compound & symmetry & system & theory & remark & result \\
\hline
Ba3O15Ta4Ti (001) & Pc & - & ML-DFT (r2SCAN) & - & surface energy 1.03 J/m2 \\
Pm-3m CoGa(110) on R-3c LaCuO3(10-14) & - & - & ML-r²SCAN+rVV10 & this method failed a lab check & work of separation 2.55 J/m² \\
Sc4Te3 & Cmmm & (Sc_Te + Te_Sc) defect complex, charge: 0 & ML-DFT (r2SCAN) & - & energy to exchange two nearby atoms 3.65 eV \\
Fe2O(SeO4)2·8H2O & P-1 & - & ML-r²SCAN+U+rVV10 & - & hole mass 21.1 m_e \\
Ag2Cl5S8Zn8Zr & P-31c & - & ML-r²SCAN+rVV10 & - & electron effective mass 1.22 m_e \\
P63/mmc Hf(10-11) on Im-3m W(110) & - & - & ML-r²SCAN+rVV10 & this method failed a lab check & work of separation 5.03 J/m² \\
β-Al0.75Ga1.25O3/β-Al0.5In0.25Ga1.25O3 heterojunction, pseudomorphic on β-Al0.5In0.5GaO3(010) & - & - & an ML model of a dielectric-dependent hybrid + SOC & this method failed a lab check & electron barrier from the first layer into the second -0.46 eV \\
Sr3BiN(110)/AlSb(110) interface & - & - & ML-r²SCAN+rVV10 with HSE06 band edges & - & valence offset (film less substrate) 0.70 eV \\
LiO2Sb & R-3m & - & ML-r²SCAN+rVV10 & - & electron effective mass 0.46 m_e \\
ScVCl6 & P-31c & - & ML-r²SCAN+U+rVV10 & - & bulk modulus 18.1 GPa \\
C6H8FeN10Ca2Ge2 & C2/c & - & ML-hybrid DFT (HSE06) & - & predicted band gap 4.58 eV \\
Sr2Si3GeAu6O12 & Cc & - & ML-r²SCAN+rVV10 & - & shear modulus 23.7 GPa \\
In0.375Ga0.625As0.6875Sb0.3125/Hg0.4375Zn0.25Mg0.3125Se heterojunction, pseudomorphic on In0.8125Ga0.1875As(110) & - & - & ML-HSE06 + SOC & this method failed a lab check & hole barrier from the first layer into the second 1.05 eV \\
Ta & Im-3m & dilute Ga solute & ML-DFT (r2SCAN) & - & heat of solution from its element -0.40 eV \\
CoCu7Sn2Au8 & Pnma & - & ML-DFT (r2SCAN) & - & predicted band gap 0.00 eV \\
MgCu2/H-terminated diamond(111) contact & - & - & ML-r²SCAN with HSE06 band edges & this method failed a lab check & electron barrier 4.34 eV \\
single-layer PdSe2 in contact with Nb(110) & - & - & ML-r²SCAN+rVV10 & - & unrelaxed work of separation 5.27 J/m² \\
Li(110) on YF3(001) (β-YF3 structure) & - & - & ML-r²SCAN+rVV10 with HSE06 band edges & - & electron barrier 2.32 eV \\
NaLiB2Te4 & P3m1 & - & ML-DFT (r2SCAN) & - & electronic permittivity 7.23 \\
MoPtTe4 & P-1 & - & ML-r²SCAN+rVV10 & - & shear modulus 21.1 GPa \\
single-layer SnS in contact with TaC(100) & - & - & ML-r²SCAN+rVV10 & - & unrelaxed work of separation 0.83 J/m² \\
Cu2LiMg14O20Sb & Pnma & - & ML-DFT (r2SCAN) & without LO-TO splitting & highest zone-center phonon 693 cm-1 \\
VNi3/BeTe(001) contact & - & - & ML-r²SCAN with HSE06 band edges & this method failed a lab check & electron barrier 2.17 eV \\
ScAu/diamond(001) contact & - & - & ML-r²SCAN with HSE06 band edges & this method failed a lab check & electron barrier 4.31 eV \\